Estimates from a network trained on simulations for materials that may not exist (not simulated directly)

* UCo2AgP2S8 [P-1]: ML-r²SCAN r2SCAN gap without SOC 0.69 eV
* K5GaSn2 [P2_1/m]: ML-r²SCAN r2SCAN gap without SOC 0.52 eV
* Rb2GeCl6 [Fm-3m]: ML-r²SCAN r2SCAN gap without SOC 2.32 eV
* Rb5CuO2Te [P4/mmm]: ML-r²SCAN r2SCAN gap without SOC 1.19 eV